{"formula": "La2GaW", "sg": "Pnma", "xc": "ML-r²SCAN+rVV10", "R at λ = 633 nm [%]": 56.7}
{"formula": "FeMnO₆Th₂", "sg": "P1, triclinic", "xc": "ML-r²SCAN+U", "width of the widest forbidden frequency range between phonon bands [1/cm]": 13}